formula  space group  theory  conduction spin splitting [meV]
C$_{2}$H$_{4}$AgP$_{3}$S$_{2}$  P2$_{1}$/c  ML-r²SCAN + spin-orbit coupling  0.0
C$_{6}$H$_{4}$N$_{2}$O$_{7}$U  C2  ML-r²SCAN + spin-orbit coupling  11.6
Na$_{2}$ZnSi$_{4}$O$_{10}$  P$\bar{1}$  ML-r²SCAN + spin-orbit coupling  0.0
NbTeCl$_{3}$OF$_{4}$  Cm  ML-r²SCAN + spin-orbit coupling  22.7
BaPdF$_{4}$  I4/mcm  ML-r²SCAN + spin-orbit coupling  0.0
SnLi2Te2O  Cmc21  ML-r²SCAN + spin-orbit coupling  19.4
Cs$_{2}$MnI$_{3}$F  P2$_{1}$2$_{1}$2$_{1}$  ML-r²SCAN + spin-orbit coupling  0.0
Mg3H7N2  P4/ncc  ML-r²SCAN + spin-orbit coupling  0.0
TlU$_{2}$O$_{6}$  Imma  ML-r²SCAN + spin-orbit coupling  0.0
ZrS$_{2}$Cl$_{2}$  C2/m  ML-r²SCAN + spin-orbit coupling  0.0
ZrS$_{2}$Br$_{2}$  C2/m  ML-r²SCAN + spin-orbit coupling  0.0
Na2GeI4Br4  Cm  ML-r²SCAN + spin-orbit coupling  0.7